Note: every value here is a machine-learned estimate of the named method's result; none was calculated or measured. Some random noise has been added.

For the binding energy (separated minus paired, all defects neutral) of Mn occupying one Ge site and a single Zn atom replacing Ge on neighbouring sites in Ge (Fd-3m), estimated HSE06 yields 0.2 eV.
The estimated HSE06 number for the complex binding energy (sum of the two neutral formation energies minus that of the neutral pair) of Cl on a host lattice site with substitutional vanadium on the Ge site as its nearest neighbour in germanium is about 1.51 eV.
When a defect pair in germanium with a substitutional Br atom next to one Nb atom in place of a host Ge atom is treated with estimated HSE06, the neutral complex binding energy is about 1.7 eV.
The estimated HSE06 prediction for the complex binding energy (sum of the two neutral formation energies minus that of the neutral pair) of vanadium at an interstitial site with H occupying one Ge site as its nearest neighbour in Ge is 2.5 eV.
[estimated HSE06] The trap binding energy (last interstitial only, all species neutral, positive if trapped) for a vacant site bordered by two Bi in substitutional positions in Ge (Fd-3m) after capturing a single Mo interstitial is 1.51 eV.
The estimated HSE06 prediction for the neutral-interstitial binding energy of silicon containing an extra Ru atom between lattice sites attached to a vacancy with four Al on neighbouring lattice sites is 2.8 eV.
At the estimated HSE06 level, the sequential binding energy (energy with which the preformed neutral cluster holds one further neutral interstitial) for silicon containing a single Pd interstitial attached to a dopant-vacancy complex of composition Zn2V is about 2.8 eV.
Applied to Ru occupying one Ge site and the Ni_i defect side by side in Ge (Fd-3m), estimated HSE06 gives the binding energy (drop in energy from two distant neutral defects to one neutral pair) as 1.48 eV.
Here the binding energy (separated minus paired, all defects neutral) for the nearest-neighbour configuration of a substitutional As atom and the Te_Si substitutional defect in silicon is given by estimated HSE06 as about 0.7 eV.
For Ti at an interstitial site trapped by the dopant-decorated vacancy N3V in Ge (Fd-3m), estimated HSE06 gives the neutral-interstitial binding energy as 3.84 eV.
Note on Ge (Fd-3m) containing an extra Ag atom between lattice sites attached to a monovacancy with three Si substituted in its first shell: interstitial trapping energy (energy before capture minus energy after, neutral charge states throughout) with estimated HSE06 is about 4.1 eV.
Here the binding energy (energy released when two neutral defects form a neutral pair) for a pair of adjacent defects in Ge comprising F on a host lattice site and the Nb_Ge substitutional defect is given by estimated HSE06 as 2.27 eV.
System: the Au_Si substitutional defect and substitutional Zr on neighbouring sites in silicon (remark: all defects neutral); functional: estimated HSE06; pair binding energy: 0.94 eV.
Estimated HSE06 predicts the association energy (energy released on pairing, with all species neutral) for a substitutional Ru atom in the first coordination shell of the Al_i defect in Si (Fd-3m) to be 2.3 eV.
In estimated HSE06, the neutral-pair binding energy (positive when the pair is more stable than its separate neutral parts) associated with a pair of adjacent defects in SiGe, ordered as zinc blende (the real alloy is random) comprising a single Zn interstitial and Na at an interstitial site is 0.78 eV.
